{"formula": "monoclinic Ca2 O6 Os1 Ti1 (001)", "sg": "P21/c", "xc": "ML-RPBE", "DFT-RPBE CO adsorption energy [eV]": -1.36}